Rough figures, taken from calculations and perturbed at random.

For monolayer GaSe stacked on monolayer CdPSe₃, we find the approximate r2SCAN+rVV10 with HSE06 band edges electron barrier from CdPSe₃ into GaSe to be about 0.7 eV.
Turning to migration of the copper interstitial in orthorhombic disilicon dinitride oxide (Cmc2₁, q = +1), the approximate r²SCAN migration energy barrier along the [0 0 1] direction amounts to 0.15 eV.
Within the approximate r²SCAN approximation, the segregation energy at the most favourable site for Ir in Ni at 900 K takes the value -0.3 eV.
Approximate HSE predicts the association energy (energy released on pairing) for neutral defects for interstitial C next to interstitial C in 4H-SiC (P63mc) to be 5.50 eV.
System: the complex formed by oxygen-site nitrogen and aluminum-site hafnium in corundum (alumina); functional: approximate r²SCAN; relative energy of the most stable configuration found at 4.16 Å separation (q = 0, closest pair set to zero): about 0.62 eV.
Turning to monolayer BiTeBr stacked on monolayer SnSe₂ (remark: this method failed a lab check: barrier for holes), the approximate r2SCAN+rVV10 with HSE06 band edges hole barrier from SnSe₂ into BiTeBr amounts to 0.35 eV.
Based on approximate r²SCAN, the free energy of grain boundary segregation for Nb in Pt at 400 K is estimated at about -0.1 eV.
The Ec − EF at the interface for a ZrCo contact to SiGe (110) (remark: this method failed its lab check), according to approximate r2SCAN with HSE06 band edges, is about 0.9 eV.
Question: For the complex formed by a vacancy on the gallium sublattice and oxygen-site nitrogen in β-gallium oxide (remark: N_O–v_Ga(+1) can rearrange into a lower defect; N_O–v_Ga can rearrange into a lower defect), what is the metastable donor level (1+/0) below Ec in approximate HSE? Answer: 0.94 eV.
In the approximate r2SCAN (VASP, unrelaxed) description of As for Si in plane 4 (site 1, with 4 Si as neighbours) at a contact of amorphous Ti0.33Si0.67 on Si, sample 3, the segregation energy E_seg from the bulk is about -0.2 eV.
Approximate HSE puts the association energy (energy released on pairing) for neutral defects for Al on Ga's site next to a vacancy of Zn in InGaZnO4 (P2/m, an ordered alloy) (remark: the host may rearrange around Al_Ga–v_Zn(0); Al_Ga–v_Zn can rearrange into a lower defect; the host may rearrange around v_Zn(0)) at about 0.27 eV.
The segregation energy per point defect that approximate r²SCAN assigns to a Σ11(113) copper grain boundary with oxygen segregated to interstices 1 and 2 is about -0.78 eV.
Estimated association energy (energy released on pairing) for neutral defects for the complex formed by hydrogen in an interstitial position and a vacancy on the zirconium sublattice in monoclinic ordered Hf₀.₅Zr₀.₅O₂ (Pc, ordered arrangement of the alloy atoms) (remark: the host may rearrange around v_Zr–H_i(0); v_Zr(0) can rearrange into a lower defect; the host may rearrange around v_Zr(0); v_Zr can rearrange into a lower defect) (approximate HSE): 5.22 eV.
Turning to interstitial O in cubic Y2O3 (Ia-3), the approximate r²SCAN transition level (0/2−) above Ev amounts to about 1.4 eV.
Next is Pt migration by the vacancy mechanism in Au (Fm-3m, fcc, on Au's site, paired with a vacancy of Au), where approximate r²SCAN puts the solute–vacancy binding energy Eb (Eb > 0 for attraction) at about -0.01 eV.
The approximate HSE06 + SOC result for the electron barrier from In₀.₁₈₇₅Ga₀.₈₁₂₅As₀.₇₅P₀.₂₅ into AlAs of In₀.₁₈₇₅Ga₀.₈₁₂₅As₀.₇₅P₀.₂₅/AlAs, coherently strained to (001)-oriented In₀.₅Al₀.₅P is about 0.1 eV.
Note on vacancy-mediated indium diffusion on the silver sublattice in fcc silver (Fm3̄m): solute–vacancy binding energy Eb (Eb > 0 for attraction) with approximate r²SCAN is 0.17 eV.
